Rough figures, taken from calculations and perturbed at random

HfZrO4 [Pc], Sr_Hf-V_O complex, an ordered alloy; approximate HSE06; binding energy in the neutral charge state 7.27 eV
germanium, -1 state of the P_Ge-V_Ge pair; approximate r2SCAN (remark: At the lowest form or the saddle a carrier is only weakly bound, and spreads over much of the supercell); long-range migration barrier (in all three dimensions) 0.72 eV
2H-AlN, substitutional Y on the Al site as a nearest neighbour of Ca on the Al sublattice; approximate HSE06; binding energy (attraction positive) for Ca_Al(0) + Y_Al(0) → Ca_Al–Y_Al(0) -0.12 eV
polar orthorhombic HfO2, La_Hf substitutional defect and the Zr-on-Hf substitution side by side; approximate HSE06; neutral binding energy -0.17 eV
hexagonal La2O3 [P-3m1], Al_La-V_O complex; approximate HSE06; transition level for +2/+1 relative to the VBM 3.77 eV
wurtzite GaN [P63mc], Al on Ga's site next to a vacancy of Ga; approximate HSE06; depth of the -2/-3 level below the CBM 0.33 eV
diamond, nearest-neighbour configuration of Mg on the C sublattice and an extra C atom between lattice sites; approximate HSE06 (remark: Mg_C–C_i(+1) has rearranged away from the named sites); defect-pair binding energy for Mg_C(+1) + C_i(0) → Mg_C–C_i(+1) 6.55 eV
diamond cubic Si [Fd-3m], nearest-neighbor pair of a silicon atom at an interstitial site and germanium substituting for silicon; approximate HSE06; binding energy for all-neutral constituents 0.34 eV
BAs, W interstitial in charge state 0, zinc-blende; approximate r2SCAN (remark: In r2SCAN the search met a form with two or more host atoms on other elements' sites, 2.8 eV under the path's top); migration barrier (in all three dimensions) 3.34 eV
β-Ga2O3, nearest-neighbour pair of Si at a site normally held by Ga and Li at a site normally held by Ga; approximate HSE06; (+1/0) level measured from the valence band maximum 1.64 eV
HfSiO4 [I41/amd], single N atom replacing O immediately neighbouring the O monovacancy; approximate HSE06; binding energy of the -1 complex 0.19 eV
alpha-Al2O3, C on the Al sublattice in the first coordination shell of the C-on-Al substitution; approximate HSE06; transition level for +4/+3 relative to the VBM 0.1 eV
wurtzite ZnO, Cl in place of one O atom paired with the Zn vacancy; approximate HSE06; binding energy when E_F lies at mid-gap 1.77 eV
low quartz (SiO2), C_O-N_O complex; approximate HSE06 (remark: C_O–N_O(+3) may not be converged; the host may rearrange around C_O–N_O(+3)); transition level for +3/+1 relative to the VBM 1.25 eV